ML estimates for possibly hypothetical materials (not first-principles results)

MgSnN2 (magnesium tin nitride) [Pna2_1], aluminum replacing magnesium by ML-HSE (remark: further charges may be stable) → charge-state transition level (+/0) referenced to the VBM 2.26 eV
stack with a mixed oxide of niobium (75%) and cesium (25%) between amorphous SiO2 and amorphous HfO2 by ML-r²SCAN (remark: a learned potential made the glass; this method failed a lab check; the HfO2 is largely crystalline) → ΔVt -0.782 V